Values estimated by a neural network:

BeSc3B5(11-20) slab (R32) / ML-RPBE / adsorption energy of S by RPBE: -3.20 eV
interface of Ag0.5K0.5TaO3 with potassium niobate on a (001) BiAlO3 substrate / an ML model of a dielectric-dependent hybrid+SOC (remark: this method failed a lab check) / hole barrier from the first layer into the second: 0.47 eV
ThNi2(10-10) contact on GST124(0001) / ML-r²SCAN+rVV10 with HSE06 band edges (remark: this method failed a lab check) / electron barrier: 0.14 eV
HgCd2ZnSe4 (I-4), Al on Zn's site / an ML model of the study of a defect (r²SCAN+rVV10, against HSE06's band edges, with one trapped carrier's self-interaction removed) (remark: further charges may be stable) / defect's formation energy in mid-gap, under the growth that favours it: -0.38 eV
β-bismuth fluoride, migration of the F interstitial, ion charge: -1, path: the easiest / ML-r²SCAN on a learned potential's paths / migration barrier: 0.30 eV
β-Al1.25In0.25Ga0.5O3/β-Al1.25In0.5Ga0.25O3 on β-Al1.5Ga0.5O3(010) / an ML model of a dielectric-dependent hybrid+SOC (remark: this method failed a lab check) / hole barrier from the first layer into the second: -0.04 eV
CaCuGa (Pnma), (010) surface / ML-DFT (r2SCAN) / adsorption energy of OH by r2SCAN: -2.03 eV
amorphous Pt59Nb28Zr13 oxide / ML-r²SCAN with HSE06's shift (remark: a learned potential made the glass; this method failed a lab check) / estimated Tauc gap: 3.71 eV
Ac4Ga6O15 (Ima2) / ML-r²SCANh / static dielectric constant: 18.6
fluorine in hexagonal close-packed cobalt at 500 K / ML-DFT (r2SCAN) / free energy of segregation to grain boundaries: -1.15 eV
Mn3GdSrBa3O16 (P2_12_12) / ML-DFT (r2SCAN) / bulk modulus: 71 GPa
C4H20MnN4O18V6 (P-1) / ML-r²SCAN+U / formation energy: -1.27 eV per atom
UPb3O6 (C2/c) / ML-DFT (r2SCAN) / hole mass: 2.04 m_e
Cu2MgCaP2 (P-3m1) / ML-DFT (r2SCAN) / shear modulus: 51 GPa
VPt2RbFr3Te3(001) slab (Pm) / ML-r²SCAN+rVV10 / surface energy: 0.24 J/m²
Os(0001) on Re-ended ReB2(0001) (rhenium diboride structure) / ML-r²SCAN+rVV10 (remark: this method failed a lab check) / work of separation: 6.01 J/m²
Pd3Sr4Ge (Pmm2) / ML-DFT (r2SCAN) / estimated band gap: 0.00 eV
TaScFeO5 (Cmc2_1) / ML-r²SCAN+U / hole mass: 26.4 m_e
interface of InP0.625As0.375 with Al0.25In0.75As on a (001) GaSb substrate / ML-HSE06+SOC (remark: this method failed a lab check) / hole barrier from the first layer into the second: -0.08 eV
amorphous boron yttrium aluminum oxide (B0.54Y0.37Al0.09O1.5) / ML-r²SCAN+rVV10 (remark: a learned potential made the glass) / Young's modulus: 87 GPa
BaAl4O7 (Pmn21), interstitial O / ML-DD-RSH-CAM (remark: further charges may be stable) / transition level above valence band (+1/0): 2.44 eV
monolayer MoSSe (Se side down) on graphite / ML-r²SCAN+rVV10 / unrelaxed work of separation: 0.33 J/m²
CaTiO3/YAlO3 on SrTiO3(001) / an ML model of a dielectric-dependent hybrid+SOC (remark: this method failed a lab check) / hole barrier from the first layer into the second: 0.32 eV
Cu6Zr3CaSr2O12 (Ama2) / ML-DFT (r2SCAN) / electronic permittivity by r2SCAN: 5.14